Compound; Space group; Functional; Shear modulus [GPa]
Sr3Pd8Cu; R3m; ML-r2SCAN meta-GGA; 32.7
LaYO2Se; P21/m; ML-r2SCAN meta-GGA; 32.8
Hf2Fe2Ga; P1, #1; ML-r2SCAN meta-GGA; 55
Y3MgMn2Co6Cu10Ag2; Pmmm, #47; ML-r2SCAN meta-GGA; 52